# A fitted model's guesses for possibly hypothetical materials

According to ML-DFT (r2SCAN), ZnTi on an a-ZrO₂ substrate (remark: a learned potential made the glass; this method failed a lab check) has a gate electrode EWF of 3.83 eV.
According to ML-r2SCAN+rVV10, the ilmenite-type magnesium titanate (101̄4)–bismuth(0001) interface (remark: this method failed a lab check) has a separation work of 0.34 J m⁻².